Surrogate-model predictions

Task: estimate the ML-estimated r2SCAN+rVV10 result for cubic LaCd(111) grown on L21 Co₂FeAl(100).
Answer: interfacial work of separation 3.11 J/m2

Task: estimate the ML-estimated r2SCAN+rVV10 result for Fm-3m PtSn2(110) on F-43m TaRuSb(110) (remark: this method failed a lab check: work of separation).
Answer: interfacial work of separation 2.85 J/m2

Task: estimate the ML-estimated r2SCAN+rVV10 result for B2 TiRe(100) grown on tetragonal ZnGeAs₂(110) (remark: this method failed a lab check: work of separation).
Answer: interfacial work of separation 3.27 J/m2

Q: What does ML-estimated r2SCAN+rVV10 give for orthorhombic KO(111) grown on orthorhombic BaSiO₃(001)?
A: The interfacial work of separation is 0.46 J/m2.

Task: estimate the ML-estimated r2SCAN+rVV10 result for β-TeO₃(011̄2) grown on monoclinic Te₂O₅(100).
Answer: interfacial work of separation 1.47 J/m2

Task: estimate the ML-estimated r2SCAN+rVV10 result for Zn(0001) on Ni2Si(100) (Co2Si structure) (remark: this method has passed no lab check, and failed one on pairs that react).
Answer: interfacial work of separation 2.59 J/m2

Task: estimate the ML-estimated r2SCAN+rVV10 result for cubic YZn(100) grown on tetragonal Mo₅Si₃(110).
Answer: interfacial work of separation 3.38 J/m2

Task: estimate the ML-estimated r2SCAN+rVV10 result for the interface between La(111) and Si-terminated Ti₃SiC₂(0001) (remark: this method has passed no lab check, and failed one on pairs that react).
Answer: interfacial work of separation 3.31 J/m2